MnSi2 (C2/m), (110) surface
functional: ML-r²SCAN+rVV10
electron work function: 4.78 eV

PdCoO₂(0001) (R3̄m)/Gd₂Ti₂O₇(100) (Fd3̄m) stack
functional: ML-r²SCAN+rVV10 with HSE06 band edges
remark: this method failed a lab check; 4f levels left out
electron injection barrier: 1.23 eV

Mg0.25Zn0.75O/In0.3125Al0.25Ga0.4375N on ZnO(0001)
functional: ML-HSE06 with spin–orbit coupling
remark: this method failed a lab check
VBO (Mg₀.₂₅Zn₀.₇₅O relative to In₀.₃₁₂₅Al₀.₂₅Ga₀.₄₃₇₅N): -0.25 eV

a-S₃₄As₃₀Se₂₃Ga₇Ge₆
functional: an ML model of a learned potential
density: 3.63 g cm⁻³

Ti2ZnN (C2/m)
functional: ML-r²SCAN+rVV10
plasma frequency: 3.36 eV

InBrCl₂ (Cccm, #66)
functional: ML-r²SCAN+rVV10
predicted band gap: 3.16 eV

V₂Ga₅ on a Si(111) substrate, with segregated Sc
functional: ML-r²SCAN
interfacial energy γ: 0.56 J m⁻²

interface of AlAs with In₀.₀₆₂₅Al₀.₇₅Ga₀.₁₈₇₅As, strained to GaAs (001)
functional: ML-HSE06 with spin–orbit coupling
remark: this method failed a lab check
CBO (In₀.₀₆₂₅Al₀.₇₅Ga₀.₁₈₇₅As relative to AlAs): 0.12 eV

Cd3O4 (Pbcn), (110) surface
functional: ML-r²SCAN
ionization potential: 5.25 eV

La₂ZrPaAlMo₄O (R3m, #160), neutral V_Pa, Pa-rich
functional: ML-r²SCAN+rVV10
formation enthalpy: 3.41 eV

indium β-alumina (InAl₁₁O₁₇)
functional: ML-r²SCAN
static relative permittivity: 14.5

Sc-Ir-Zn-Ga compound ScIrZnGa (F4̄3m, #216), (210)-oriented surface
functional: ML-r²SCAN
r2SCAN-calculated adsorption energy E_ads for H₂O: -0.86 eV

interface of LaScO₃ with Na₀.₅Ag₀.₅TaO₃, strained to AgNbO₃ (001)
functional: an ML model of a dielectric-dependent hybrid with spin–orbit coupling
remark: this method failed a lab check
VBO (LaScO₃ relative to Na₀.₅Ag₀.₅TaO₃): -0.40 eV

Pt, single magnesium impurity atom
functional: ML-r²SCAN
ΔH_sol (elemental solute reference): -2.61 eV

Ba6Ga5N (P4mm)
functional: ML-r²SCAN
predicted band gap: 0.00 eV

Gd-Pt-Cu compound GdPt₃Cu₂ (P4₁, #76)
functional: ML-r²SCAN
plasma frequency: 3.28 eV